Machine-learned estimates follow: all values approximate what the named method would give, and none is a calculation or measurement. Some random noise has been added.

For RuAl(110) in contact with TiC(001) (rock salt structure) across an interface containing an amount of S equivalent to 0.58 ML (remark: this method has passed no lab check, and failed one on pairs that react), we find the estimated r2SCAN+rVV10 work of separation to be 0.56 J/m².
Question: For the AgMg(110)/IrO2(100) (rutile structure) interface with a sheet density of 3.5e14 Cr atoms per cm² (remark: this method has passed no lab check, and failed one on pairs that react), what is the relaxed separation work in estimated r2SCAN+rVV10? Answer: about 3.4 J/m2.
Going by estimated r2SCAN, the relaxed separation energy per unit area for Pt(001)/orthorhombic perovskite-type NaTaO3(120) with a sheet density of 1.2e15 O atoms per cm² between film and substrate (remark: not checked against measurements) should be 0.1 J/m².
If you need the work of adhesion (energy per area to part the interface into relaxed surfaces, leaving the impurity where the energy is lower) for Ni(111) on orthorhombic perovskite-type LaInO3(100) with B at 13.8 atoms per nm² where the two meet (remark: this method failed a lab check: a work of adhesion's change between two substrates), estimated r2SCAN+rVV10 gives 1.98 J/m².
If you need the relaxed film-substrate work of separation for an overlayer of Re(0001) on TiC(110) (rock salt structure) with 9.1 atoms of Al per square nanometre at the buried interface (remark: this method has passed no lab check, and failed one on pairs that react), estimated r2SCAN+rVV10 gives 3.7 J/m2.
